These calculated values have been blurred a little, so none is exact

{"formula": "monoclinic HfO2", "case": "substitutional S on the O sublattice next to an O_i interstitial", "xc": "approximate HSE06", "remark": "S_O–O_i(+6) has rearranged away from the named sites; S_O–O_i(+6) may not be converged; S_O–O_i(+4) has rearranged away from the named sites", "ε(+6/+4) referenced to the valence band edge [eV]": 1.19}
{"formula": "Hf0.5Zr0.5O2 in hafnia's polar orthorhombic form, with Hf and Zr in alternate (001) planes", "case": "lanthanum atom occupying a hafnium site", "xc": "approximate HSE06", "remark": "the host may rearrange around La_Hf(+1)", "transition level above valence band (+1/0) [eV]": 0.78}